Surrogate-model predictions

## InGaZnO4 (P2/m), La_Ga-W_Ga complex, an ordered alloy
estimated HSE06 results
reaction energy gain for La_Ga(0) + W_Ga(+3) → La_Ga–W_Ga(+3): 0.24 eV

## polar orthorhombic HfO2, substitutional Ca on the Hf sublattice paired with Sc at a Hf site
ML-predicted HSE06 results
remark: shallow levels aren't counted
ε(-1/-3) − E_V: 1.53 eV

## bulk 2H-WS2, nearest-neighbor pair of molybdenum at a tungsten site and a Cd_W substitution
ML-predicted HSE06 results
energy gain upon Cd_W(-3) + Mo_W(0) → Cd_W–Mo_W(-3): -0.13 eV

## monoclinic ZrO2, Sn_Zr-V_O pair
ML-HSE06 results
binding energy (positive if they attract) (Fermi level at the conduction band's bottom): 0.91 eV

## BN (F-43m), first-neighbour pair formed by a vacancy on the N sublattice and Zn occupying one B site
estimated HSE06 results
binding energy (positive if they attract) (between neutral defects): 6.82 eV

## diamond cubic Si (Fd-3m), 1NN complex of one Au atom in place of a host Si atom with Au on the Si sublattice
estimated HSE06 results
remark: shallow levels aren't counted
-1/-2 thermodynamic level (from VBM): 0.98 eV

## rhombohedral LaAlO3, interstitial Fe atom in charge state +1
ML-estimated r2SCAN results
hopping barrier for long-range diffusion: 1.72 eV

## wurtzite GaN, N_i interstitial beside an extra, interstitial potassium atom
ML-estimated HSE06 results
charge-conserving binding energy for K_i(+1) + N_i(+1) → K_i–N_i(+2): -0.39 eV